Estimates, from a fitted model

Columns: ML-estimated energy gap [eV]; ML-estimated elastic modulus E [gigapascals]; ML-estimated Debye temperature Θ_D [kelvin]; ML-estimated highest optical mode frequency [cm⁻¹]; ML-estimated volume per atom V₀ [Å³]
Ag1 Li2 Nb1 Se4 | 2.21 21.7 165 380 26.9
Rb1 S5 Sb1 Si1 | 2.49 29.1 211 560 26.4
La1 O6 Rb1 Te2 | 3.70 52 240 758 18.24
K₃Y₀.₉₉Er₀.₀₁I₆ | 3.77 14.6 120 176 44.2
Al₀.₆₄H₀.₀₁₃In₀.₁₁₇Ga₀.₂₃N (P6₃mc, hexagonal) | 4.20 264 706 841 11.22
Ga0.63B0.37N (P63mc) | 4.27 331 749 1068 9.64
Y3Cr0.06Al0.94S6 (Pnnm) | 2.65 84 330 438 22.5
Al₀.₉In₀.₁Sb₀.₄₈As₀.₅₂ | 1.59 83 314 372 26.0
Cs8Ce2I18O53 | 2.67 30.4 183 862 18.36
Ba₂Co₀.₉₂Ni₀.₀₈Ag₂Se₂O₂ | 1.42 78 205 411 19.81
As2 Rb1 S7 Sm1 | 2.26 31.5 203 453 25.8
Bi2O2.92Te0.08 | 2.74 70 222 618 16.92
SrMg₂Sb₁.₈P₀.₂ | 1.29 70 284 266 29.4
Co1 Cr1 Gd2 O6 | 1.38 182 424 651 11.36
B₀.₁La₀.₉N | 1.74 138 345 816 17.27
AgAlO2S6 | 2.72 31.0 243 884 21.5
Eu(LiS)2 | 2.20 81 359 341 19.54
GeBi4S7 | 0.95 54 205 322 24.6
ZnSi₀.₇Ge₀.₃GaN₃ | 3.71 275 645 882 11.03
Al₀.₄In₀.₆N | 2.38 203 510 737 13.14
LiBiO3 | 2.45 127 369 620 11.89
BaMn₁.₆Sr₀.₄As₂ | 0.70 69 246 236 25.5
Co1 Cu2 O2 | 1.61 79 294 615 11.30
KNaNd2Ti3O10 | 3.40 179 513 852 12.61
Co1 Mg1 N2 Sr1 | 1.04 114 374 737 15.45
Sb₀.₁₅B₀.₈₅TaTe₄ | 0.63 43.9 164 550 27.1
InAs₀.₈₅Sb₀.₁₅ | 0.25 67 238 221 28.8
titanium(IV) nitride | 0.89 372 768 735 9.56
Al0.1In0.9Sb | 0.40 57 210 282 33.6
SrBe2As2 | 1.36 115 393 512 18.95
Ba2 N2 O1 S2 | 2.13 43.9 221 1477 22.0
Au1 Te8 Zn5 | 0.81 51 196 217 28.5